Surrogate-model predictions

Task: estimate the ML-predicted DFT-HSE06 result for the N–Ca complex (N_i–Ca_Ga) in α-gallium nitride (remark: shallow levels aren't counted).
Answer: transition level above valence band (+1/0) 0.96 eV

Q: What does ML-estimated DFT-HSE06 give for the Sn–Be complex (Sn_Zn–Be_Zn) in zincite (zinc oxide) (remark: shallow levels aren't counted)?
A: The transition level above valence band (+1/0) is 2.51 eV.

Task: estimate the ML-predicted DFT-HSE06 result for As on W's site next to Sc on W's site in 2H-WS2 (P63/mmc) (remark: shallow levels aren't counted).
Answer: transition level above valence band (-1/-2) 0.6 eV

Q: What does surrogate DFT-HSE06 give for the N–Be complex (N_i–Be_Hf) in monoclinic hafnium oxide (remark: shallow levels aren't counted)?
A: The transition level above valence band (+1/0) is 2 eV.

Q: What does ML-estimated DFT-HSE06 give for the Li–Ag complex (Li_Ga–Ag_In) in CuAu-I ordered In0.5Ga0.5As (No. 115) (alloy in an ordered configuration) (remark: shallow levels aren't counted)?
A: The transition level above valence band (-1/-2) is 0.29 eV.

Task: estimate the ML-DFT-HSE06 result for the vacancy–Hf complex (V_S–Hf_Mo) in 2H-molybdenum disulfide (remark: shallow levels aren't counted).
Answer: transition level above valence band (0/-1) 0.11 eV

Task: estimate the ML-estimated DFT-HSE06 result for Sr on Be's site next to Te on O's site in wurtzite BeO (P63mc) (remark: shallow levels aren't counted).
Answer: transition level above valence band (0/-2) 8.37 eV

Task: estimate the surrogate DFT-HSE06 result for the Cu–Li complex (Cu_i–Li_Si) in α-quartz silica (remark: shallow levels aren't counted).
Answer: transition level above valence band (+1/0) 2.06 eV

Task: estimate the estimated DFT-HSE06 result for the O–Br complex (O_i–Br_O) in bixbyite indium oxide (No. 206) (remark: shallow levels aren't counted).
Answer: transition level above valence band (+1/-1) 1.95 eV

Q: What does ML-estimated DFT-HSE06 give for the O–N complex (O_i–N_i) in ordered Hf0.5Zr0.5O2 (No. 7) (alloy in an ordered configuration) (remark: shallow levels aren't counted)?
A: The transition level above valence band (-1/-3) is 2.92 eV.

Q: What does ML-estimated DFT-HSE06 give for the Ni–Sr complex (Ni_i–Sr_Hf) in zircon-type hafnium silicate (remark: shallow levels aren't counted)?
A: The transition level above valence band (0/-1) is 3.43 eV.

Q: What does ML-predicted DFT-HSE06 give for the Sn–Mg complex (Sn_Si–Mg_Si) in β-silicon nitride (remark: shallow levels aren't counted)?
A: The transition level above valence band (+1/0) is 0.07 eV.

Task: estimate the estimated DFT-HSE06 result for the vacancy–La complex (V_P–La_Ga) in zinc blende gallium phosphide (remark: shallow levels aren't counted).
Answer: transition level above valence band (-2/-3) 2.14 eV

Task: estimate the surrogate DFT-HSE06 result for the Si–O complex (Si_Ca–O_F) in fluorite calcium fluoride (remark: shallow levels aren't counted).
Answer: transition level above valence band (+3/+2) 1.44 eV

Task: estimate the ML-DFT-HSE06 result for the Cu–vacancy complex (Cu_i–V_Ge) in diamond-cubic germanium (remark: shallow levels aren't counted).
Answer: transition level above valence band (-1/-2) 0.39 eV

Q: What does surrogate DFT-HSE06 give for Cl on Se's site next to Ga on Se's site in 2H-WSe2 (P63/mmc) (remark: shallow levels aren't counted)?
A: The transition level above valence band (+1/0) is 0.18 eV.

Task: estimate the estimated DFT-HSE06 result for the W–O complex (W_Al–O_Al) in theta-alumina (remark: shallow levels aren't counted).
Answer: transition level above valence band (0/-1) 4.25 eV

Q: What does ML-predicted DFT-HSE06 give for the C–Hf complex (C_i–Hf_Ga) in zinc blende gallium arsenide (No. 216) (remark: shallow levels aren't counted)?
A: The transition level above valence band (0/-1) is 1.24 eV.

Q: What does ML-DFT-HSE06 give for the Li–Ga complex (Li_i–Ga_O) in hexagonal lanthanum oxide (No. 164) (remark: shallow levels aren't counted)?
A: The transition level above valence band (+2/+1) is 2.89 eV.

Task: estimate the ML-estimated DFT-HSE06 result for the Li–F complex (Li_i–F_O) in rutile titanium dioxide (No. 136) (remark: shallow levels aren't counted).
Answer: transition level above valence band (+2/+1) 3.14 eV

Task: estimate the ML-DFT-HSE06 result for Ca on Ti's site next to Ta on Sr's site in tetragonal SrTiO3 (I4/mcm) (remark: shallow levels aren't counted).
Answer: transition level above valence band (+1/0) 2.92 eV

Task: estimate the ML-estimated DFT-HSE06 result for the Se–P complex (Se_Si–P_C) in 4H-silicon carbide (No. 186) (remark: shallow levels aren't counted).
Answer: transition level above valence band (+1/0) 2.99 eV

Q: What does ML-estimated DFT-HSE06 give for the H–Cl complex (H_i–Cl_Si) in diamond cubic silicon (No. 227) (remark: shallow levels aren't counted)?
A: The transition level above valence band (+2/+1) is 0.62 eV.

Task: estimate the estimated DFT-HSE06 result for the Cr–K complex (Cr_i–K_Al) in rhombohedral lanthanum aluminate (remark: shallow levels aren't counted).
Answer: transition level above valence band (+3/+2) 0.68 eV